Surrogate-model predictions for known or invented materials (not simulated directly):

ML-r²SCAN+rVV10 run on melt-quenched amorphous Se0.66In0.21As0.13 (remark: a learned potential made the glass) finished: density = 5.0 g/cm³
ML-r²SCAN+rVV10 run on melt-quenched amorphous Al0.47W0.35Si0.18Ox (remark: a learned potential made the glass) finished: density = 4.2 g/cm³
ML-r²SCAN+rVV10 run on melt-quenched amorphous Si0.48La0.38Zn0.14Ox (remark: a learned potential made the glass) finished: density = 4.5 g/cm³
ML-r²SCAN+rVV10 run on melt-quenched amorphous In0.63Ga0.25Mg0.12Ox (remark: a learned potential made the glass) finished: density = 6.2 g/cm³
ML-r²SCAN run on a-Fe0.56Y0.28Co0.16 (remark: a learned potential made the glass) finished: density = 6.3 g/cm³
ML-r²SCAN+rVV10 run on melt-quenched amorphous Ta0.63Ge0.37Ox (remark: a learned potential made the glass) finished: density = 6.2 g/cm³
ML-r²SCAN+rVV10 run on melt-quenched amorphous zirconium hafnium oxynitride (Zr0.65Hf0.35O0.706N0.863) (remark: a learned potential made the glass) finished: density = 7.2 g/cm³
ML-r²SCAN+rVV10 run on melt-quenched amorphous indium tin gallium oxide (Sn/(In+Sn+Ga) = 0.36, Ga/(In+Sn+Ga) = 0.07) (remark: a learned potential made the glass) finished: density = 6.7 g/cm³